Properties predicted by machine learning

When CaYAgTe2S (No. 63) (at 300 K) is calculated with ML-r2SCAN+rVV10, the percentage of the inverse lifetime of heat-carrying phonons due to four-phonon collisions is 12. We ran ML-r2SCAN on KB2CN2 (R-3m) (at 300 K) and found that its percentage of the inverse lifetime of heat-carrying phonons due to four-phonon collisions is 16. When Gd4Th3B2O15 (No. 2) (at 300 K) is calculated with ML-r2SCAN, the percentage of the inverse lifetime of heat-carrying phonons due to four-phonon collisions is 7. We ran ML-r2SCAN+rVV10 on CuPSe2 (No. 62) (at 300 K) and found that its percentage of the inverse lifetime of heat-carrying phonons due to four-phonon collisions is 13. We ran ML-r2SCAN+rVV10 on Sr2Ca2Sb2S (No. 139) (at 300 K) and found that its percentage of the inverse lifetime of heat-carrying phonons due to four-phonon collisions is 21. When HMnSeO6 (No. 102) (at 300 K) is calculated with ML-r2SCAN+U, the percentage of the inverse lifetime of heat-carrying phonons due to four-phonon collisions is 8. When SrCaFe(PO4)2 (No. 2) (at 300 K) is calculated with ML-r2SCAN+U, the percentage of the inverse lifetime of heat-carrying phonons due to four-phonon collisions is 10. We ran ML-r2SCAN+U on K6Rb2Li12InFe3Se16 (No. 58) (at 300 K) and found that its percentage of the inverse lifetime of heat-carrying phonons due to four-phonon collisions is 15. When KIn3Al4Se8 (No. 1) (at 300 K) is calculated with ML-r2SCAN+rVV10, the percentage of the inverse lifetime of heat-carrying phonons due to four-phonon collisions is 21. When HgBeSe2 (No. 122) (at 300 K) is calculated with ML-r2SCAN, the percentage of the inverse lifetime of heat-carrying phonons due to four-phonon collisions is 25. We ran ML-r2SCAN+rVV10 on KGaAl4O2N4 (No. 119) (at 300 K) and found that its percentage of the inverse lifetime of heat-carrying phonons due to four-phonon collisions is 11. When Pr2TiCo2O8 (Pnma) (at 300 K) is calculated with ML-r2SCAN+U, the percentage of the inverse lifetime of heat-carrying phonons due to four-phonon collisions is 4.1. When ZnScCrO4 (No. 74) (at 300 K) is calculated with ML-r2SCAN, the percentage of the inverse lifetime of heat-carrying phonons due to four-phonon collisions is 3.9. We ran ML-r2SCAN+U on MgV2O3 (No. 139) (at 300 K) and found that its percentage of the inverse lifetime of heat-carrying phonons due to four-phonon collisions is 6. When CdGa2Se4 (No. 82) (at 300 K) is calculated with ML-r2SCAN+rVV10, the percentage of the inverse lifetime of heat-carrying phonons due to four-phonon collisions is 9. When B3Mn2Si4O14 (No. 15) (at 300 K) is calculated with ML-r2SCAN+U, the percentage of the inverse lifetime of heat-carrying phonons due to four-phonon collisions is 11. When CaY2SiAg2Se3S4 (C2/c) (at 300 K) is calculated with ML-r2SCAN, the percentage of the inverse lifetime of heat-carrying phonons due to four-phonon collisions is 19. We ran ML-r2SCAN+rVV10 on ordered AlGaTe1.5S1.5 (No. 155) (at 300 K) and found that its percentage of the inverse lifetime of heat-carrying phonons due to four-phonon collisions is 9. We ran ML-r2SCAN on triclinic RbNbO3 (at 300 K) and found that its percentage of the inverse lifetime of heat-carrying phonons due to four-phonon collisions is 20. When Sr2SnTe2Se2 (No. 11) (at 300 K) is calculated with ML-r2SCAN+rVV10, the percentage of the inverse lifetime of heat-carrying phonons due to four-phonon collisions is 21. We ran ML-r2SCAN+rVV10 on chalcopyrite MgGeSb2 (at 300 K) and found that its percentage of the inverse lifetime of heat-carrying phonons due to four-phonon collisions is 17. We ran ML-r2SCAN on Be15FeS16 (No. 217) (at 300 K) and found that its percentage of the inverse lifetime of heat-carrying phonons due to four-phonon collisions is 4.5. When Gd2Hf2O7 (No. 12) (at 300 K) is calculated with ML-r2SCAN, the percentage of the inverse lifetime of heat-carrying phonons due to four-phonon collisions is 13. When ordered Mg0.5Hg0.5SiAs2 (No. 82) (at 300 K) is calculated with ML-r2SCAN+rVV10, the percentage of the inverse lifetime of heat-carrying phonons due to four-phonon collisions is 20. We ran ML-r2SCAN on ScNbO4 (No. 5) (at 300 K) and found that its percentage of the inverse lifetime of heat-carrying phonons due to four-phonon collisions is 7. We ran ML-r2SCAN+rVV10 on HfW2O8 (No. 12) (at 300 K) and found that its percentage of the inverse lifetime of heat-carrying phonons due to four-phonon collisions is 17. We ran ML-r2SCAN on SrTe4(AsO4)6 (No. 148) (at 300 K) and found that its percentage of the inverse lifetime of heat-carrying phonons due to four-phonon collisions is 14. We ran ML-r2SCAN+U on MgFeCl4 (C2/c) (at 300 K) and found that its percentage of the inverse lifetime of heat-carrying phonons due to four-phonon collisions is 11. When Ba2GeO5 (Cm) (at 300 K) is calculated with ML-r2SCAN+rVV10, the percentage of the inverse lifetime of heat-carrying phonons due to four-phonon collisions is 19. We ran ML-r2SCAN+rVV10 on Cs3MgPa3HgTe2As10 (No. 2) (at 300 K) and found that its percentage of the inverse lifetime of heat-carrying phonons due to four-phonon collisions is 10. When ordered CuIn0.5Al0.5Te0.5S1.5 (No. 11) (at 300 K) is calculated with ML-r2SCAN, the percentage of the inverse lifetime of heat-carrying phonons due to four-phonon collisions is 17. We ran ML-r2SCAN on Li6SeO6 (No. 148) (at 300 K) and found that its percentage of the inverse lifetime of heat-carrying phonons due to four-phonon collisions is 11.